* Ca4MnAs8O25 in P42/mnm: ML-DFT-r2SCAN dE_g/dP 3 meV/GPa
* CaPbF6 in Fm-3m: ML-DFT-r2SCAN dE_g/dP 67 meV/GPa
* potassium molybdenum sulfide K2MoS4 in Pnma: ML-r2SCAN+rVV10 dE_g/dP -65 meV/GPa
* lead vanadium oxide PbVO3 in P21/m: ML-r2SCAN+U dE_g/dP -21 meV/GPa
* Sr5Ga2Te6 in Pbam: ML-r2SCAN+rVV10 dE_g/dP -31 meV/GPa
* MnTiBi(PO4)3 in Cc: ML-r2SCAN+U dE_g/dP -15 meV/GPa
* CoSbH5 in C2/c: ML-r2SCAN+U dE_g/dP -75 meV/GPa
* LaAs3O9 in Cc: ML-DFT-r2SCAN dE_g/dP 22 meV/GPa
* Sn4TeO3 in Pmn21: ML-r2SCAN+rVV10 dE_g/dP -190 meV/GPa
* Fe3InO6 in R-3: ML-r2SCAN+U dE_g/dP -1 meV/GPa
* Fr2GaSb4Se in P4/nnc: ML-r2SCAN+rVV10 dE_g/dP -37 meV/GPa
* BaScAsO in Pmma: ML-DFT-r2SCAN dE_g/dP -17 meV/GPa